Compound, Method, Remark, Ec − EF at the interface [eV]
P6/mmm ZrB2(11-20) on Fd-3m ZnAl2O4(111), ML-r2SCAN+rVV10 with HSE06 band edges, this method failed a lab check, 2.08
titanium nitride (100) on hafnium oxide (011) [Pbca], ML-r2SCAN+rVV10 with HSE06 band edges, this method failed a lab check, 1.55